| Crystal | Symmetry | Case | Theory | Remark | Result |
|---|---|---|---|---|---|
| SrO-terminated SrTiO3 (001) with a TiAl (101) overlayer | - | - | ML-r2SCAN+rVV10 with HSE06 band edges | - | electron Schottky barrier 0.04 eV |
| Cs2Zr2O5 | No. 52 | - | ML-HSE | - | estimated energy band gap 5.47 eV |
| VS2/single-layer PtSe2 contact | - | - | ML-r2SCAN+rVV10 with HSE06 band edges | this method failed a lab check | electron Schottky barrier 1.23 eV |
| KBr (110) with a Cd (0001) overlayer | - | - | ML-r2SCAN+rVV10 with HSE06 band edges | - | electron Schottky barrier 2.27 eV |
| β-Al0.5In0.25Ga1.25O3/β-(Al0.375Ga0.625)2O3, pseudomorphic on β-Al1.5Ga0.5O3(010) | - | - | an ML model of a dielectric-dependent hybrid+SOC | this method failed a lab check | valence band offset E_v(β-Al0.5In0.25Ga1.25O3) − E_v(β-Al0.75Ga1.25O3) 0.16 eV |
| AuSBr | Pnma | - | ML-r2SCAN+rVV10 | without LO-TO splitting | highest Γ-point phonon frequency 376 1/cm |
| FeSbSe | No. 14 | nitrogen substitutional on selenium | ML-r2SCAN with HSE06 band edges | further charges may be stable | acceptor ionization energy (0/-1) 0.87 eV |
| LuNiHf5 | No. 123 | - | ML-r²SCAN | - | bulk modulus 101 GPa |
| Lu3W gate on a-ZrO2 | - | - | ML-r²SCAN | a learned potential made the glass | work per unit area to separate the interface without relaxation 4.48 J m-2 |
| MgMo3Te4 | No. 2 | - | ML-r²SCAN | - | bulk modulus 49.6 GPa |
| CaRh2F12 | No. 2 | - | ML-HSE | - | estimated energy band gap 1.82 eV |
| In0.3125Al0.6875As0.375P0.625/GaAs, pseudomorphic on InAs0.125P0.875(001) | - | - | ML-HSE06+SOC | this method failed a lab check | valence band offset E_v(In0.3125Al0.6875As0.375P0.625) − E_v(GaAs) -0.60 eV |
| ErCu3Fe4O12 | No. 204 | - | ML-HSE | - | high-frequency dielectric constant 8.1 |
| Zn2I3Br3 | No. 5 | - | ML-r2SCAN+rVV10 | without LO-TO splitting | highest Γ-point phonon frequency 229 1/cm |
| MgGa2Se2O2 | No. 166 | vacancy on the oxygen sublattice | ML-r2SCAN+rVV10 with HSE06 band edges | further charges may be stable | (+1/0) defect level above the top of the valence band 0.95 eV |
| Os (10-10)/single-layer BiOCl contact | - | - | ML-r2SCAN+rVV10 with HSE06 band edges | this method failed a lab check | electron Schottky barrier -0.22 eV |